# Surrogate-model predictions

We ran ML-HSE06 on a (102)-oriented surface of CaIn2O4 [Pnma, No. 62] (from the bulk band edges) and found that its ionization potential (IP) is 7.1 eV.
When a (110)-oriented surface of SrTiGeO5 [C2/c, No. 15] (from the bulk band edges) is calculated with ML-HSE06, the ionization potential (IP) is 8.3 eV.
When a (001)-oriented surface of AlIn2Ga7Sb10 [P212121, No. 19] (from the bulk band edges) is calculated with ML-r²SCAN+rVV10, the ionization potential (IP) is 4.5 eV.
When a (113)-oriented surface of Ca2YFe3O8 [P4/mmm, No. 123] (from the bulk band edges) is calculated with ML-r²SCAN+U, the ionization potential (IP) is 4.9 eV.
We ran ML-r²SCAN+rVV10 on a (001)-oriented surface of K11Li11Bi10O24 [Pbca, No. 61] (from the bulk band edges) and found that its ionization potential (IP) is 3.3 eV.
We ran ML-HSE06 on a (100)-oriented surface of Te7Pd8SeO24 [P21/m, No. 11] (from the bulk band edges) and found that its ionization potential (IP) is 5.8 eV.
When the (111) surface of TmScN2 [P2/m] (from the bulk band edges) is calculated with ML-HSE06 (remark: 4f levels left out), the ionization potential (IP) is 3.9 eV.
When a (110)-oriented surface of Ba4AlCdGaSi3As12 [Pc, No. 7] (from the bulk band edges) is calculated with ML-HSE06, the ionization potential (IP) is 4.3 eV.
When the (10-1) surface of Ni2InWO6 [P21/c] (from the bulk band edges) is calculated with ML-r²SCAN+U, the ionization potential (IP) is 5.1 eV.
When a (10-2)-oriented surface of Sb3AsS6 [P21/m, No. 11] (from the bulk band edges) is calculated with ML-r²SCAN+rVV10, the ionization potential (IP) is 5.4 eV.
We ran ML-HSE06 on a (110)-oriented surface of Hf3Zr2F20 [P42/ncm, No. 138] (from the bulk band edges) and found that its ionization potential (IP) is 12.0 eV.
When the (010) surface of NiInGaO4 [Imma] (from the bulk band edges) is calculated with ML-HSE06, the ionization potential (IP) is 7.0 eV.
When the (011) surface of SrCuO3 [P21/c] (from the bulk band edges) is calculated with ML-HSE06, the ionization potential (IP) is 5.8 eV.
When a (30-31)-oriented surface of Sc21VCu7BO39 [P-6m2, No. 187] (from the bulk band edges) is calculated with ML-HSE06, the ionization potential (IP) is 5.1 eV.
We ran ML-HSE06 on the (101) surface of TiPdS3 [Pnma] (from the bulk band edges) and found that its ionization potential (IP) is 6.0 eV.
When the (221) surface of HfTi2O5 [Cmc21] (from the bulk band edges) is calculated with ML-r²SCAN+U, the ionization potential (IP) is 4.2 eV.
We ran ML-HSE06 on the (20-1) surface of Ba5AlBiSb2O5 [P21] (from the bulk band edges) and found that its ionization potential (IP) is 3.2 eV.
When a (001)-oriented surface of wurtzite-derived Zn2PN3 (from the bulk band edges) is calculated with ML-r²SCAN, the ionization potential (IP) is 5.9 eV.
We ran ML-HSE06 on a (001)-oriented surface of Bi4MgO8 [P-1, No. 2] (from the bulk band edges) and found that its ionization potential (IP) is 5.0 eV.
When a (11-20)-oriented surface of Ba5As3H [P63/mcm, No. 193] (from the bulk band edges) is calculated with ML-r²SCAN+rVV10, the ionization potential (IP) is 3.1 eV.
We ran ML-r²SCAN on the (001) surface of Tl4Nb2S11 [C2] (from the bulk band edges) and found that its ionization potential (IP) is 5.1 eV.
When a (101)-oriented surface of Mg10O11 [P-1, No. 2] (from the bulk band edges) is calculated with ML-r²SCAN+U, the ionization potential (IP) is 5.1 eV.
We ran ML-r²SCAN on a (0001)-oriented surface of Na2NbSbO6 [R-3, No. 148] (from the bulk band edges) and found that its ionization potential (IP) is 5.6 eV.
When a (001)-oriented surface of Tb3Si2Se8I [C2/c, No. 15] (from the bulk band edges) is calculated with ML-HSE06 (remark: 4f levels left out), the ionization potential (IP) is 6.6 eV.